Machine-learning estimates, not calculations

crystal, space group, system, method, result
CaF2, -, "0 state of interstitially diffusing Ge, fluorite-type", ML-predicted HSE06, long-range migration barrier 0.75 eV
zinc-blende ZnTe, -, O_Te-V_Te pair carrying total charge +2, ML-predicted r2SCAN, long-range migration barrier 1.52 eV
diamond, -, "vacancy-mediated F_C (V_C partner), q = +1", ML-estimated r2SCAN, kinetic barrier to long-range diffusion 5.93 eV
bixbyite Y2O3, -, Cl on the O site paired with a O vacancy in charge state +3, surrogate r2SCAN, long-range migration barrier 1.7 eV
silicon, -, "H_Si bound to a nearest-neighbour Si vacancy, q = -2", ML-predicted r2SCAN, migration barrier 2.01 eV
Y3Al5O12, Ia-3d, "interstitial boron diffusion, garnet, charge -1", surrogate HSE06, hopping barrier for long-range diffusion 1.37 eV
GaN, P63mc, "P migration by the vacancy mechanism, wurtzite, on Ga's site, paired with a vacancy of Ga, charge -1", surrogate r2SCAN, migration barrier 3.41 eV
LiTaO3, -, "mobile interstitial H, q = -1, rhombohedral", ML-predicted r2SCAN, migration barrier 0.92 eV